K<sub>2</sub>AgW<sub>3</sub>O<sub>12</sub> (C2/m, No. 12) was studied in ML-r2SCAN, where its predicted band gap E<sub>g</sub> equals 0.24 eV.

I<sub>Te</sub> in WTe<sub>2</sub> (P6<sub>3</sub>/mmc, No. 194) was studied in ML-HSE06 (remark: further charges may be stable), where its ε(+/0) − E<sub>v</sub> equals 1.05 eV.

P<sub>2</sub>O<sub>5</sub> (C2/c, No. 15) was studied in ML-r2SCAN, where its ε(0) equals 8.6.

Within ML-r2SCAN, Dy<sub>3</sub>Zr<sub>6</sub>AsS<sub>11</sub> (Cm, No. 8) (remark: 4f levels left out) is found to have a predicted band gap E<sub>g</sub> of 0.00 eV.

Within ML-r2SCAN+rVV10, the TaN(100)/ML SnO junction is found to have an unrelaxed W<sub>sep</sub> of 1.64 J m⁻².

Within ML-r2SCAN+rVV10, amorphous SiO<sub>2</sub>–MgO–CaO (52 mol% SiO<sub>2</sub>, 27 mol% MgO, 21 mol% CaO) (remark: a learned potential made the glass) is found to have a formation energy of -3.09 eV atom⁻¹.

Within ML-r2SCAN and r2SCAN+rVV10, Ag2WSe4 (I-42m) is found to have an ε(0) of 7.3.

Within ML-r2SCAN and HSE06, ZnMnInS<sub>3</sub> (Cm, No. 8) is found to have an ε(0) of 9.3.

ZrO(OH)<sub>2</sub> (P4/mmm, No. 123) was studied in ML-r2SCAN, where its ε(0) equals 21.3.

Within ML-r2SCAN+rVV10, I4/mmm TiAl3(112) on Fm-3m Yb(110) (remark: this method failed a lab check) is found to have an ideal work of separation (W<sub>sep</sub>) of 2.01 J m⁻².

Within ML-r2SCAN+rVV10 with HSE06 band edges, the orthorhombic Sr<sub>2</sub>Si(100)/orthorhombic InVO<sub>4</sub>(011) interface is found to have a VBO (Sr<sub>2</sub>Si − InVO<sub>4</sub>) of 3.78 eV.

the interface between Ir(111) and CaTiO<sub>3</sub>(100) was studied in ML-r2SCAN+rVV10 with HSE06 band edges, where its Φ<sub>Bn</sub> equals 0.51 eV.

ZnSnF<sub>6</sub> (R-3, No. 148) was studied in ML-r2SCAN, where its electron band mass equals 0.54 mₑ.

Within ML-r2SCAN with HSE06 band edges, Sc<sub>Zn</sub> in Ba<sub>22</sub>Zn<sub>2</sub>Te<sub>19</sub>O<sub>5</sub> (Pna2<sub>1</sub>, No. 33) (remark: further charges may be stable) is found to have an ε(0/-) − E<sub>v</sub> of 2.57 eV.

Within ML-HSEsol, Li<sub>2</sub>Ti<sub>3</sub>Pd<sub>2</sub>AgSb<sub>3</sub> (Imm2, No. 44) is found to have a predicted band gap E<sub>g</sub> of 0.81 eV.

Within ML-r2SCAN, the crystalline Hf<sub>3</sub>TiN<sub>4</sub>/a-Al<sub>2</sub>O<sub>3</sub> interface, interfacial oxygen 2 nm⁻² (remark: a learned potential made the glass) is found to have a rigid work of separation of 3.69 J m⁻².

Within ML-r2SCAN, SnCaN2 (Pca21, no. 29) is found to have an enthalpy of formation of -0.56 eV atom⁻¹.

the interface between Mo(110) and Ta<sub>2</sub>O<sub>5</sub>(111) was studied in ML-r2SCAN+rVV10 with HSE06 band edges, where its Φ<sub>Bn</sub> equals 0.82 eV.

Ge<sub>2</sub>MoO<sub>6</sub> (P4<sub>2</sub>/mnm, No. 136) was studied in ML-r2SCAN+U, where its modulus of rigidity equals 124 GPa.

N<sub>Te</sub> in BaTe<sub>2</sub> (I4/mcm, No. 140) was studied in ML-HSE06 (remark: further charges may be stable), where its ε(0/-) − E<sub>v</sub> equals 0.27 eV.

nickel containing dissolved germanium at 550 kelvin was studied in ML-r2SCAN, where its GB segregation free energy equals -0.38 eV.

Within ML-r2SCAN, the (0001) surface of SeS (P3221) is found to have an ionization potential (IP) of 5.49 eV.

The (10-2) surface of Ag6TlPb5F18 (P-1) was studied in ML-r2SCAN+rVV10, where its surface energy per unit area equals 0.46 J m⁻².

Ga<sub>4</sub>SiS<sub>4</sub> (Cc, No. 9) was studied in ML-r2SCAN and r2SCAN+rVV10, where its ε(0) equals 11.9.